Neural-network predictions for materials that may not exist (not first-principles results):

Compound  Symmetry  Method  Remark  Result
monoclinic Hf2Mn3GePd16  C2/m, #12  ML-DFT-r2SCAN  -  Drude plasma energy ħΩ_p 2.9 eV
tantalum in aluminum at 400 K  -  ML-DFT-r2SCAN  -  grain-boundary segregation free energy ΔG_seg -0.3 eV
Hg0.4375Cd0.1875Mg0.375Te/Hg0.125Cd0.875Se heterostructure on CdTe(110)  -  ML-HSE06 with spin–orbit coupling  this method failed a lab check  band offset VBM(Hg0.4375Cd0.1875Mg0.375Te) − VBM(Hg0.125Cd0.875Se) 0.4 eV
rhombohedral Nd2Mn2Co15  R-3m, #166  ML-DFT-r2SCAN  -  ΔH_f 0.0 eV atom⁻¹